Estimates from a network trained on simulations for possibly hypothetical materials (not first-principles results)

crystal	symmetry	case	method	filled surface-state position with respect to the VB maximum [eV]
La2CrO6	C2/c	(001) surface	ML-r2SCAN meta-GGA	0.262
LiAsF6	R-3	(11-20) surface	ML-r2SCAN meta-GGA	0.527